ML estimates for materials that may not exist

ML-HSE06 hybrid DFT predicts that Cs2Rb2TcMoCl12 (space group #2) has a refr. index of 1.71.

ML-r2SCAN meta-GGA gives DyIn2O4Br (space group #123) a stiffness matrix element C11 of 206 GPa.

ML-r2SCAN+U predicts that Na4MnTeO6 (space group #5) (absolute temperature 300 K) has a Wigner coherence term as a percentage of total κL of 8.3.

ML-r2SCAN+rVV10 gives Mg15VTe14Au3S5 (space group Cmm2) an energy separation between the two highest valence bands of 0.026 eV.

ML-r2SCAN meta-GGA gives La10Mg8Al2CuSi2 (space group Amm2) a ν of 0.276.

ML-HSE06 hybrid DFT gives Cs4CeO4 (space group #2) an estimated band-gap energy (incl. SOC) of 3.52 eV.

ML-r2SCAN meta-GGA predicts that CsTc(WO4)2 (space group #148) has a crystal binding energy relative to isolated atoms of 5.94 eV atom⁻¹.

ML-r2SCAN+rVV10 predicts that RbLuO2(0001) (R-3m) covered by SrHCl(001) (P4/nmm), lattice match 2 has a shortest interatomic distance across the interface of 3.57 Å.

ML-r2SCAN meta-GGA predicts that Pu3CuNi2Sb6 (space group #8) has a root-mean-square Fermi velocity of 2.35 ×10⁵ m/s.

ML-r2SCAN+rVV10 predicts that Ba2CaPb2P4 (space group #12) has a bulk modulus (K) of 41 GPa.

ML-r2SCAN+U predicts that V8FeCo3Rh21S7 (space group P21/m) has a phonon free energy Fph(100 K) of 33.7 meV per atom.

ML-r2SCAN meta-GGA predicts that Mn5Fe5Bi2N4 (space group #88) has a spin polarization ratio at the Fermi energy (absolute value) of 1.6 %.

ML-r2SCAN meta-GGA gives Ba2Sc2Ga4FeCu3Ir (space group #38) a R(650 nm) of 53.3 %.

ML-r2SCAN+rVV10 gives Te2S (space group P31m) a specific heat at constant volume at 298 K of 0.254 J/(g K).

ML-r2SCAN meta-GGA gives Ac3Co2 (space group R-3c) a resistivity–mean free path product (ρλ) of 29.8 ×10⁻¹⁶ Ω m².

ML-r2SCAN+rVV10 gives C10H8NiO6 (space group #15) an energy offset ΔE to the next same-spin valence band of 0.010 eV.